Estimates for ideal, clean interfaces

the cubic CoSi2(110)/tetragonal BiOI(001) interface was studied in ML-r2SCAN+rVV10 (remark: this method failed a lab check: work of separation), where its ideal work of separation (W_sep) equals 0.34 J/m2. Within ML-r2SCAN+rVV10, the cubic V3Ge(110)/cubic NiAl(110) interface is found to have an ideal work of separation (W_sep) of 4.25 J/m2. Within ML-r2SCAN+rVV10, the cubic LaCd(111)/bct In(001) interface is found to have an ideal work of separation (W_sep) of 2.11 J/m2. Within ML-r2SCAN+rVV10, the tetragonal MoO2(101)/hexagonal Na3P(0001) interface (remark: this method failed a lab check: work of separation) is found to have an ideal work of separation (W_sep) of 0.96 J/m2. Within ML-r2SCAN+rVV10, Pnma Pt2Ge3(100) on Pbcn Rh2S3(010) (remark: this method failed a lab check: work of separation) is found to have an ideal work of separation (W_sep) of 2.24 J/m2. P42/mnm Ti2N(111) on I4/mmm In(001) was studied in ML-r2SCAN+rVV10, where its ideal work of separation (W_sep) equals 2.38 J/m2. Within ML-r2SCAN+rVV10, Fe(110) on top of YSi(111) (remark: this method has passed no lab check, and failed one on pairs that react) is found to have a separation work of 3.13 J/m2. Within ML-r2SCAN+rVV10, the hexagonal Sr(0001)/hexagonal ZnO(0001)A interface (remark: this method failed a lab check: work of separation) is found to have an ideal work of separation (W_sep) of 3.09 J/m2. Within ML-r2SCAN+rVV10, the tetragonal Nb5Si3(100)/tetragonal Mo5Si3(100) interface is found to have an ideal work of separation (W_sep) of 5.92 J/m2. Within ML-r2SCAN+rVV10, the rhombohedral Ti2O3(11-20)/bct In(110) interface is found to have an ideal work of separation (W_sep) of 0.86 J/m2. Within ML-r2SCAN+rVV10, Ce(001) on Al-ended AlB2(0001) (aluminium diboride structure) (remark: this method has passed no lab check, and failed one on pairs that react) is found to have a separation work of 2.29 J/m2. Within ML-r2SCAN+rVV10, Im-3m Mo(110) on Pm-3m Cu3Au(111) is found to have an ideal work of separation (W_sep) of 3.79 J/m2. the Cu3Au-type VIr3(100)/hexagonal NbN(10-12) interface was studied in ML-r2SCAN+rVV10, where its ideal work of separation (W_sep) equals 5.05 J/m2. the hexagonal SrAgP(10-10)/trigonal La2O3(0001) interface was studied in ML-r2SCAN+rVV10, where its ideal work of separation (W_sep) equals 0.47 J/m2. the tetragonal Ta2B(101)/cubic BaF2(111) interface was studied in ML-r2SCAN+rVV10 (remark: this method failed a lab check: work of separation), where its ideal work of separation (W_sep) equals 1.16 J/m2. the tetragonal BaNb7O9(001)/orthorhombic Nb2C(201) interface was studied in ML-r2SCAN+rVV10, where its ideal work of separation (W_sep) equals 2.71 J/m2.